formula & space group & theory & remark & result \\
\hline
amorphous Ca50Si50 oxynitride with 6% N & - & ML-r²SCAN+rVV10 & a learned potential made the glass & elastic modulus (E) 76 GPa \\
Sc2MgRh3 & P-3m1 & ML-r2SCAN meta-GGA & - & E_form -0.93 eV/atom \\
amorphous germanium boron oxynitride (Ge0.58B0.42O0.488N0.868) & - & ML-r²SCAN with HSE06's shift & a learned potential made the glass; this method failed a lab check & predicted optical gap E_opt from Tauc extrapolation 3.52 eV \\
amorphous Zr72Y28 oxide & - & ML-r2SCAN meta-GGA & a learned potential made the glass & static k value 22.6 \\